Output of a DFT surrogate for materials that may not exist (not calculations)

## Fm-3m CsH(100) on Pnma Mg2SiO4(010)
ML-r2SCAN+rVV10 with HSE06 band edges results
VBO (CsH relative to Mg2SiO4): 2.75 eV

## Pnma SrHfO3(010) on Pa-3 RuS2(100)
ML-r2SCAN+rVV10 with HSE06 band edges results
VBO (SrHfO3 relative to RuS2): -0.84 eV

## P-43m Cu3NbSe4(110) on F-43m SiGe(110)
ML-r2SCAN+rVV10 with HSE06 band edges results
VBO (Cu3NbSe4 relative to SiGe): -0.96 eV

## Bi2Te2Se(0001) (R-3m)/MgAl2O4(111) (Fd-3m) heterostructure
ML-r2SCAN+rVV10 with HSE06 band edges results
VBO (Bi2Te2Se relative to MgAl2O4): 0.89 eV